Output of a DFT surrogate (not simulated directly)

ML-DFT (r2SCAN) run on yttrium disilicide in #166 finished: phonon free energy at 1000 K = -319 meV per atom
ML-DFT (r2SCAN) run on Sr7Zr(BTe3)6 in #148 finished: phonon free energy at 1000 K = -466 meV per atom
ML-DFT (r2SCAN) run on ordered Ba0.5Ca0.5Al2O4 in #44 finished: phonon free energy at 1000 K = -177 meV per atom
ML-DFT (r2SCAN) run on Ba2(AsO3)(OH)3 in #189 finished: phonon free energy at 1000 K = -173 meV per atom
ML-r2SCAN+U run on BaV2O4 in #70 finished: phonon free energy at 1000 K = -236 meV per atom
ML-DFT (r2SCAN) run on SrKTeF in #129 finished: phonon free energy at 1000 K = -459 meV per atom
ML-r2SCAN+U run on Mg2CdNi8F22 in #5 finished: phonon free energy at 1000 K = -254 meV per atom
ML-r2SCAN+rVV10 run on NiBeSe3 in C2/m finished: phonon free energy at 1000 K = -334 meV per atom
ML-DFT (r2SCAN) run on CuAlCr4S8 in #216 finished: phonon free energy at 1000 K = -276 meV per atom
ML-DFT (r2SCAN) run on Mg5Sn2 in #166 finished: phonon free energy at 1000 K = -420 meV per atom
ML-r2SCAN+U run on PdZrF6 in P-1 finished: phonon free energy at 1000 K = -317 meV per atom
ML-DFT (r2SCAN) run on ordered Tl4GeTe3.5S3.5 in #7 finished: phonon free energy at 1000 K = -552 meV per atom
ML-DFT (r2SCAN) run on Mg7Zn2Sn7Pd2Pt19 in #115 finished: phonon free energy at 1000 K = -452 meV per atom
ML-r2SCAN+rVV10 run on TaNb6Zn in #38 finished: phonon free energy at 1000 K = -403 meV per atom
ML-DFT (r2SCAN) run on Bi2Ni in Cmcm finished: phonon free energy at 1000 K = -543 meV per atom
ML-DFT (r2SCAN) run on Cs2Sn2GeTeO10 in #9 finished: phonon free energy at 1000 K = -248 meV per atom
ML-DFT (r2SCAN) run on EuCdBi5O10 in #14 finished: phonon free energy at 1000 K = -332 meV per atom
ML-DFT (r2SCAN) run on BaCu2Zn in Fm-3m finished: phonon free energy at 1000 K = -519 meV per atom
ML-DFT (r2SCAN) run on Rb4Tc6S13 in #15 finished: phonon free energy at 1000 K = -349 meV per atom
ML-DFT (r2SCAN) run on AuAs2 in C2/c finished: phonon free energy at 1000 K = -453 meV per atom
ML-DFT (r2SCAN) run on Ba3Cu4Si4 in Immm finished: phonon free energy at 1000 K = -433 meV per atom
ML-DFT (r2SCAN) run on Ag2Sr2(CO3)3 in I213 finished: phonon free energy at 1000 K = -225 meV per atom
ML-DFT (r2SCAN) run on NaF2 in Pbca finished: phonon free energy at 1000 K = -329 meV per atom
ML-DFT (r2SCAN) run on NiP3O9 in #2 finished: phonon free energy at 1000 K = -137 meV per atom